Surrogate-model predictions

compound  space group  system  method  remark  result
TiO2  P42/mnm  interstitial Mn in charge state +4, rutile  ML-HSE06  -  activation energy for migration 1.26 eV
alpha-quartz SiO2  P3221  Ge on Si's site next to interstitial Li  ML-predicted HSE06  shallow levels aren't counted  transition level above valence band (+1/-1) 5.45 eV